Surrogate-model predictions

Formula & Theory & Remark & Separation work [J m-2] \\
\hline
tantalum monoboride (010) [Cmcm]/nickel fluoride (100) [P42/mnm] interface & ML-predicted r2SCAN+rVV10 & this method failed a lab check: work of separation & 1.7 \\